Values estimated by a neural network for materials that may not exist (not simulated directly):

Q: What does ML-r2SCAN meta-GGA give for Ho<sub>2</sub>S<sub>2</sub>Se (P-3m1) (remark: without LO-TO splitting)?
A: The highest phonon wavenumber at q = 0 (without LO–TO splitting) is 281 cm^-1.